According to ML-r²SCAN, Au2Ca3CuF15 in R3m, rhombohedral has an ion-clamped dielectric constant of 3.06.

According to ML-r²SCAN, P4Sr in P21/c, monoclinic has an ion-clamped dielectric constant of 7.90.

According to ML-HSE06, double perovskite La2MgO6Zr has an ion-clamped dielectric constant of 4.15.

At the ML-r²SCAN level, Na2O3Pb in Cmcm, orthorhombic shows an ion-clamped dielectric constant of 3.68.